Surrogate-model predictions

We ran ML-predicted r²SCAN+rVV10 on P63/mmc Ru(10-10) on Pnma PtSi(101) and found that its W_sep is 4.46 J/m^2. We ran ML-predicted r²SCAN+rVV10 on RhSi(111) (P213) on top of LiGa(111) (Fd-3m) and found that its W_sep is 2.39 J/m^2. We ran ML-predicted r²SCAN+rVV10 on Cu(100) (Fm-3m) on top of Sr2SnS4(100) (Ama2) (remark: this method failed a lab check: work of separation) and found that its W_sep is 0.98 J/m^2. We ran ML-predicted r²SCAN+rVV10 on P4/mmm TiAl(001) on Pnma NiSi(001) and found that its W_sep is 4.71 J/m^2. When TaSb2(20-1) (C2/m) on top of CsH(110) (Fm-3m) is calculated with ML-predicted r²SCAN+rVV10 (remark: this method failed a lab check: work of separation), the W_sep is 0.59 J/m^2. We ran ML-predicted r²SCAN+rVV10 on YPt3(110) (Pm-3m) on top of AgI(110) (F-43m) (remark: this method failed a lab check: work of separation) and found that its W_sep is 1.62 J/m^2. We ran ML-predicted r²SCAN+rVV10 on Ti8C5(01-12) (R-3m) on top of ScSb(100) (Fm-3m) and found that its W_sep is 2.29 J/m^2. We ran ML-predicted r²SCAN+rVV10 on Cu(111) (Fm-3m) on top of KInTe2(100) (I4/mcm) (remark: this method failed a lab check: work of separation) and found that its W_sep is 0.8 J/m^2. When Cr(110) (Im-3m) on top of Sr2In2O5(100) (Ima2) is calculated with ML-predicted r²SCAN+rVV10 (remark: this method failed a lab check: work of separation), the W_sep is 3.42 J/m^2. When Ti3Se4(10-10) (P63/m) on top of In(110) (I4/mmm) is calculated with ML-predicted r²SCAN+rVV10, the W_sep is 1.12 J/m^2. We ran ML-predicted r²SCAN+rVV10 on ZrGe2(010) (Cmcm) on top of KTaO3(110) (Pm-3m) (remark: this method failed a lab check: work of separation) and found that its W_sep is 1.7 J/m^2. We ran ML-predicted r²SCAN+rVV10 on Pnma Ca2GeO4(010) on P4/nmm SrTiN2(001) and found that its W_sep is 0.99 J/m^2. We ran ML-predicted r²SCAN+rVV10 on PtGe(011) (Pnma) on top of Hf(10-11) (P63/mmc) and found that its W_sep is 3.66 J/m^2. We ran ML-predicted r²SCAN+rVV10 on P-3m1 HfTe2(0001) on P63/mmc WB2(0001) and found that its W_sep is 1.45 J/m^2. We ran ML-predicted r²SCAN+rVV10 on Mo3Ge(100) (Pm-3n) on top of HoHg(100) (Pm-3m) and found that its W_sep is 3.36 J/m^2. We ran ML-predicted r²SCAN+rVV10 on TiGe2(010) (Fddd) on top of AuSn(0001) (P63/mmc) and found that its W_sep is 2.04 J/m^2.